Na2BaU2(C2O4)6·4H2O in P-1
functional: ML-r2SCAN+U
hole mass: 21 m_e

Li₃TaO₄ in C2/c, Li_Ta–Ta_Li double antisite, charge: 0
functional: ML-r2SCAN
energy to exchange two nearby atoms: 1.8 eV

WBSeS₂ in R3m, P interstitial
functional: an ML model of the study of a defect (r2SCAN+rVV10, against HSE06's band edges)
remark: further charges may be stable
defect's formation energy in mid-gap, under the growth that favours it: 4.3 eV

BaTa₂O₆ in Pbam, (0 1 0) surface
functional: ML-r2SCAN
ionization energy: 5.9 eV

amorphous silicon boron oxynitride (Si₀.₅₃B₀.₄₇O₁.₀₃₅N₀.₄₈₇)
functional: ML-r2SCAN+rVV10
remark: a learned potential made the glass
Young's modulus: 80 GPa

SrCaCd₂H₈ in Cc
functional: ML-HSE06
electronic permittivity: 4.2

CsPb₂VI₈ in P1̄
functional: ML-r2SCAN+U+rVV10
hole mass: 1.9 m_e

HfTaNb6 in Amm2, (019) surface
functional: ML-r2SCAN
surface energy: 2.3 J/m2

CaCd₇Al₄As₄S₈ in R3m, (101̄1) surface
functional: ML-r2SCAN+rVV10
surface energy: 0.7 J/m2

W2O4(SeO4) in P212121
functional: ML-HSE06
estimated band gap: 3.3 eV

HfRh/ZnO(0001̄) stack
functional: ML-r2SCAN
interface energy: -3.4 J/m²

ScIr/diamond(001) stack
functional: ML-r2SCAN with HSE06 band edges
remark: this method failed a lab check
electron barrier: 4.3 eV